ML estimates for real and hypothetical materials:

Formula	Space group	Theory	Remark	Highest optical phonon frequency at Γ [cm-1]
CaYGaO4	Pnma	ML-r²SCAN	without LO-TO splitting	715
monoclinic RaAg$_2$TiS$_4$	C2, #5	ML-r²SCAN	without LO-TO splitting	417
monoclinic C$_5$H$_4$ReN$_2$O$_5$	P2$_1$, #4	ML-r2SCAN+rVV10	without LO-TO splitting	3433
orthorhombic Nb$_2$Mo$_2$O$_{11}$	Amm2, #38	ML-r²SCAN	without LO-TO splitting	990
LaPtNbO6	F-43m	ML-HSE	without LO-TO splitting	809
tetragonal Cd$_9$InCuSe$_{11}$	I4mm, #107	ML-r2SCAN+rVV10	without LO-TO splitting	216
rhombohedral Ba$_3$Nd$_2$Zn$_2$O$_8$	R$\bar{3}$m, #166	ML-r²SCAN	without LO-TO splitting	680
Pb2TeCrO6	C2/m	ML-HSE	without LO-TO splitting	753
Tl2HfO3	P-3	ML-HSEsol	without LO-TO splitting	683
monoclinic HgGa$_2$Se$_3$	P2$_1$/m, #11	ML-r²SCAN	without LO-TO splitting	299
tetragonal Ba$_4$Bi$_2$Te	I$\bar{4}$2d, #122	ML-r²SCAN	without LO-TO splitting	116
tetragonal AlIn$_2$GaSb$_4$	P$\bar{4}$m2, #115	ML-r²SCAN	without LO-TO splitting	302
orthorhombic SrMnO$_2$	Cmcm, #63	ML-r²SCAN	without LO-TO splitting	566
rhombohedral RaGe$_6$O$_{13}$	R3c, #161	ML-r2SCANh	without LO-TO splitting	946
tetragonal NiIrNbO$_6$	P4$_2$nm, #102	ML-r2SCAN+U	without LO-TO splitting	814
triclinic Ba$_2$MnAl$_8$BN$_{11}$	P1, #1	ML-r²SCAN	without LO-TO splitting	934